## double perovskite Ba$_{2}$ErRuO$_{6}$, temp. 300 K
ML-r²SCAN results
monoisotopic lattice thermal conductivity: 7.2 W/m·K

## amorphous Ga0.9Ge0.1O0.94N0.4 on GaN
ML-r2SCAN with hybrid band edges results
remark: a learned potential made the glass; this method failed a lab check
conduction band offset (CBO, Ga$_{0.9}$Ge$_{0.1}$O$_{0.94}$N$_{0.4}$ relative to GaN): 0.19 eV

## H6C12SN4O2 (P-1)
ML-r²SCAN results
optical dielectric constant calculated with r2SCAN: 3.64

## amorphous Ge$_{13}$Si$_{2}$Te$_{77}$Se$_{8}$ (at.%)
ML-r2SCAN+D3 results
remark: a learned potential made the glass
formation energy per atom: 0.06 eV atom⁻¹

## tetragonal ZrS(001)/hexagonal Sc$_{2}$O$_{2}$S(0001) stack
ML-r2SCAN+rVV10 results
remark: this method failed a lab check
work of separation: 0.63 J/m²

## ScZr$_{2}$P(111) slab (Cmcm, orthorhombic)
ML-r²SCAN results
surface energy per unit area: 1.66 J/m²

## Rb$_{4}$Gd$_{4}$ZnHg$_{3}$S$_{12}$ (Cmcm, orthorhombic)
ML-r2SCAN+rVV10 results
electron band mass: 0.44 mₑ

## Ir$_{2}$Ti$_{5}$N$_{4}$ (P-3m1, trigonal)
ML-DFT-LDA results
B$_{0}$: 296 GPa